{"formula": "V9NbO25", "sg": "R-3, #148", "xc": "ML-r2SCAN", "mean electron mass [m_e]": 1.55}
{"formula": "LiBiCl4", "sg": "C2/c", "xc": "ML-r²SCAN+rVV10", "mean electron mass [m_e]": 1.58}
{"formula": "Ba6CeO8", "sg": "Fm-3m", "xc": "ML-r2SCAN", "mean electron mass [m_e]": 8.7}
{"formula": "ZnScGaO4", "sg": "P21/m", "xc": "ML-r2SCAN", "mean electron mass [m_e]": 0.40}
{"formula": "HgBeSe2", "sg": "I-42d, #122", "xc": "ML-r²SCAN+rVV10", "mean electron mass [m_e]": 0.147}
{"formula": "NdTlH26C26S4", "sg": "P-1, #2", "xc": "ML-r²SCAN+rVV10", "mean electron mass [m_e]": 2.39}
{"formula": "Rb3K2NaBr6", "sg": "C2/m, #12", "xc": "ML-r²SCAN+rVV10", "mean electron mass [m_e]": 0.37}
{"formula": "K2Ce2MnO6", "sg": "C2/m", "xc": "ML-r²SCAN+U", "mean electron mass [m_e]": 34}